Wherever a method is named below, the value is a machine-learned estimate of what it would give, not a calculation or measurement. Some random noise has been added.

According to ML-predicted HSE06, the binding energy of the complex (neutral pair from neutral constituents, positive = bound) for substitutional C paired with substitutional Bi in diamond-cubic germanium equals 0.8 eV.
Q: What is the ML-predicted HSE06 E_b (neutral pair from neutral constituents, positive if bound) for the Hf_i–N_i pair in diamond cubic Si? A: 2.3 eV.
As for N on a host lattice site at the SiGe (100) face beneath a layer of IrO2 (remark: an idealized interface), the segregation energy per dopant atom with ML-predicted r²SCAN comes out at about -1.49 eV.
For the Ag_i defect sitting between the LaSi2 (ThSi2 type) film and the SiGe (100) surface (remark: an idealized interface), we find the ML-predicted r²SCAN best-site segregation energy (interface minus semiconductor interior) to be -2.59 eV.
Note on the Ni_Zn–Sb_O pair in wurtzite ZnO: pairing energy for neutral pair from neutral constituents (energy cost of separating the pair) with ML-predicted HSE06 is about 3.07 eV.
Here the work of separation (relaxed, with the impurity staying on whichever surface gives the lower energy) for CuAu (101) bonded to Ru-ended caesium chloride-type RuSi (111) with F at a dose of 1.2e15 cm^-2 in between (remark: this method has passed no lab check, and failed one on pairs that react) is given by ML-predicted r2SCAN+rVV10 as 0.76 J/m2.
The relaxed film-substrate work of separation for In (101) bonded to TaN-ended ε-Fe2N-type Ta2N (-12-11) with S impurities at 4.9e14 cm⁻² in between (remark: this method has passed no lab check, and failed one on pairs that react), according to ML-predicted r2SCAN+rVV10, is 0.59 J/m2.
In the case of a single Se atom replacing Ge at the plane of contact between Ni3Ge and Ge (110) (remark: an idealized interface), the segregation energy (negative when the best interface site is more stable than a site inside the semiconductor) from ML-predicted r²SCAN is -2.2 eV.
The interface segregation energy (referenced to the dopant inside the semiconductor, negative if the best interface site attracts it) for an interstitial Ti atom at the a-In0.8Nb0.2O1.7/Si (100) interface (remark: an idealized interface; a learned potential made the glass), according to ML-predicted r²SCAN, is -1.7 eV.
System: the In-Al pair (In_Ge–Al_i) in Ge; functional: ML-predicted HSE06; pairing energy (neutral defects, > 0 is attractive): 1.4 eV.
Next is a complex of one vacancy and four Al on adjoining lattice sites in silicon, where ML-predicted HSE06 puts the total association energy (energy released when the vacancy and all dopants come together, all species neutral) at 4.74 eV.
Property: total association energy (energy released when the vacancy and all dopants come together, all species neutral); system: a vacancy whose nearest neighbours include one Be and one Bi in diamond-cubic Ge (Fd-3m); ML-predicted HSE06 value: 2.9 eV.
ML-predicted HSE06 predicts the neutral complex binding energy for an extra Ru atom on the monolayer directly beside one Sn atom in place of a host W atom in 1L-WSe2 to be about 2.89 eV.
For a complex of one vacancy and three N on adjoining lattice sites in diamond-cubic Ge (Fd-3m) after capturing a single W interstitial, the interstitial detachment energy (cost of moving the added interstitial far from the cluster, all species neutral) expected from ML-predicted HSE06 is 4.03 eV.
In this work, the binding energy of the complex (isolated defects minus complex) for neutral pair from neutral constituents for the C-C pair (C_O–C_O) in anatase titania (I41/amd) at the ML-predicted HSE06 level is about 3.7 eV.
Question: For the Te-on-Ge substitution at the plane of contact between Cr3Ge and Ge (111) (remark: an idealized interface), what is the bulk-to-interface segregation energy in ML-predicted r²SCAN? Answer: -2.3 eV.
